Surrogate-model predictions

With ML-HSE06, we obtain for P$_\text{Si}$-B$_\text{Ge}$ in zincblende Si$_{0.5}$Ge$_{0.5}$ (space group #216) (ordered alloy) a pair binding energy (> 0 is attractive) for B$_\text{Ge}^{-1}$ + P$_\text{Si}^{+1}$ -> (B$_\text{Ge}$-P$_\text{Si}$)$^{0}$ of 0.23 eV. With surrogate HSE06, we obtain for Cu$_\text{La}$-Ba$_\text{La}$ in hexagonal La$_{2}$O$_{3}$ (space group #164) a pair binding energy (> 0 is attractive) for neutral defects of 0.93 eV. Calculations on Ca$_\text{C}$-B$_\text{C}$ in 4H-SiC with estimated HSE06 yield a pair binding energy (> 0 is attractive) for B$_\text{C}^{-1}$ + Ca$_\text{C}^{-2}$ -> (B$_\text{C}$-Ca$_\text{C}$)$^{-3}$ of -0.8 eV. Calculations on Fe$_\text{i}$-Li$_\text{Mo}$ in 2H-MoS$_{2}$ with ML-estimated HSE06 (remark: shallow levels aren't counted) yield a transition level ε(0/-1) measured from the VBM of 0.37 eV. Calculations on Co$_\text{i}$-Zr$_\text{Ga}$ in monoclinic Ga$_{2}$O$_{3}$ with surrogate HSE06 yield a pair binding energy (> 0 is attractive) for neutral defects of -0.42 eV. Calculations on Hf on Si's site next to P on Si's site in β-Si3N4 (space group P63/m) with ML-predicted HSE06 yield a pair binding energy (> 0 is attractive) for neutral defects of 0.95 eV. With surrogate r²SCAN, we obtain for As$_\text{i}$ migration in monoclinic HfO$_{2}$ (+5 charge state) a migration barrier of 2.84 eV. Calculations on F on P's site next to Sc on Ga's site in zinc-blende GaP (space group F-43m) with surrogate HSE06 (remark: shallow levels aren't counted) yield a transition level ε(0/-2) measured from the VBM of 1.91 eV.